* Ir3PtMgGe3 (Pm), (001)-oriented surface: ML-RPBE adsorption energy of OH by RPBE -0.33 eV
* Pa2HfSiN2 (I-4m2), (001) surface: ML-RPBE adsorption energy of O by RPBE -1.52 eV